# A fitted model's guesses for materials that may not exist

## YAgCu₂ in P4/nmm, tetragonal, paired Cu-on-Ag and Ag-on-Cu antisites, charge: 0
ML-r²SCAN results
formation energy of a close antisite pair: 0.19 eV